Machine-learning estimates, not calculations

| Crystal | Functional | Remark | Work of separation per unit area [J m-2] |
|---|---|---|---|
| hexagonal tungsten mononitride (0001) on top of rhombohedral germanium telluride (112̄0) | ML-r²SCAN+rVV10 | this method failed a lab check: work of separation | 2.45 |
| P63/mmc Re(10-10) on P-421c Pd4S(110) | ML-r²SCAN+rVV10 | - | 4.22 |
| R-3m AgScO2(01-12) on Pm-3m BaSnO3(100) | ML-r²SCAN+rVV10 | - | 1.24 |
| cubic indium phosphide (110) on top of spinel zinc rhodium oxide (110) | ML-r²SCAN+rVV10 | - | 2.49 |